Surrogate-model predictions

surrogate r2SCAN+rVV10 predicts that HoRh(111)/TaSi$_2$(0001) has a work of separation per unit area of 4.02 J/m2.

surrogate r2SCAN+rVV10 gives Fm-3m Ag(111) on P4/mbm Hf3Ge2(100) a work of separation per unit area of 2.3 J/m2.

surrogate r2SCAN+rVV10 gives P63/mmc Nb2GaC(0001) on F-43m CdTe(111)A (remark: this method failed a lab check: work of separation) a work of separation per unit area of 2.28 J/m2.

surrogate r2SCAN+rVV10 gives Au(001) on Sr-ended SrHfO3(010) (orthorhombic perovskite structure) (remark: this method failed a lab check: a work of adhesion's change between two substrates) an interface separation energy of 0.91 J/m2.

surrogate r2SCAN+rVV10 predicts that Li(110)/Pd-ended PdCoO$_2$(0001) (delafossite type) (remark: this method has passed no lab check, and failed one on pairs that react) has an interface separation energy of 3.11 J/m2.

surrogate r2SCAN+rVV10 gives Cu(110) (Fm-3m) on a Cs2PtCl6(111) (Fm-3m) substrate (remark: this method failed a lab check: work of separation) a work of separation per unit area of 0.85 J/m2.

surrogate r2SCAN+rVV10 gives ZrTe(10-10)/InAs(100) (remark: this method failed a lab check: work of separation) a work of separation per unit area of 0.43 J/m2.

surrogate r2SCAN+rVV10 gives Cmc21 Ca3Ti2O7(110) on P63mc GaN(11-20) a work of separation per unit area of 1.86 J/m2.